Task: estimate the ML-r²SCAN+U result for Mn3F8 in P-1 (remark: without LO-TO splitting).
Answer: ω_max(Γ) 592 cm⁻¹

Q: What does ML-r²SCAN+U give for Ni3AlLaRbO8 in P-1?
A: The shear modulus G is 44.4 GPa.

Task: estimate the ML-HSE06 hybrid DFT result for SrMg4S5 in I-4.
Answer: ΔEf -1.65 eV atom⁻¹

Q: What does ML-r2SCAN meta-GGA give for an Ag3Lu gate electrode on zirconia (remark: a learned potential made the glass)?
A: The unrelaxed interfacial separation energy per unit area is 2.27 J/m².